Read every value below as a machine-learned estimate of what the stated method would give, not as a calculation or measurement. Some random noise has been added.

Note that the surrogate HSE06 attachment energy (one extra neutral interstitial joining a neutral cluster, positive if bound) for interstitial O added to a vacancy with two P on neighbouring lattice sites in Si (Fd-3m) is about 2.65 eV.
The surrogate r2SCAN functional places the interfacial work of separation (both surfaces relaxed, impurity retained by the one that binds it more strongly) for Ag(001) on bixbyite-type Sc2O3(110) with an amount of O equivalent to 0.69 ML trapped beneath the film (remark: not checked against measurements) at about 1.13 J/m².
Surrogate HSE06 | the Pt interstitial added to the In3V cluster in germanium (remark: all defects neutral) | stepwise interstitial binding energy | about 2.0 eV
The entry for a layer of TiN(001) on a substrate of caesium chloride-type RuSi(110) with Mg at 0.54 monolayer coverage sandwiched between them (remark: not checked against measurements) records the surrogate r2SCAN interfacial work of separation as 1.2 J/m².
Surrogate r2SCAN+rVV10 | the Tl(0001)/Al-ended AlB2(0001) (aluminium diboride structure) stack with F at 8.6 atoms per nm² between the layers (remark: this method has passed no lab check, and failed one on pairs that react) | relaxed work of adhesion | 0.6 J/m2
What does surrogate HSE06 give for the binding energy (separated minus paired, all defects neutral) of the 1NN complex of a single Y atom replacing Ge with a single Ag interstitial in SiGe (F-43m)? 2.7 eV.
For the work of separation (relaxed, with the impurity staying on whichever surface gives the lower energy) for AgMg(110)/N-ended Ta2N(11-21) (ε-Fe2N structure) with an amount of H equivalent to 0.43 ML between film and substrate (remark: this method has passed no lab check, and failed one on pairs that react), the surrogate r2SCAN+rVV10 value is about 1.67 J/m2.
Q: What is the surrogate r2SCAN solute segregation energy (energy with the dopant at its preferred interface site less that with it in the semiconductor) for interstitial W at the interface between Ta2B (relaxed from COD 1511330) and Si(001) (remark: an idealized interface)? A: -2.4 eV.
Turning to Au (fcc) on Ge(111) with one Ti atom in an interstitial position at the interface (remark: an idealized interface), the surrogate r2SCAN interfacial segregation energy amounts to -2.0 eV.
For Ir(111) on fluorite-type SrF2(110) with Mn impurities at 8.5e14 cm⁻² where the two meet (remark: this method failed a lab check: a work of adhesion's change between two substrates), we find the surrogate r2SCAN+rVV10 relaxed separation energy per unit area to be 1.4 J/m2.
The surrogate r2SCAN+rVV10 result for the work of separation of an overlayer of TiAl(101) on Ti-ended Ti2SnC(0001) (211 MAX structure) with an amount of Cr equivalent to 0.40 ML at the buried interface (remark: this method has passed no lab check, and failed one on pairs that react) is 3.13 J/m2.
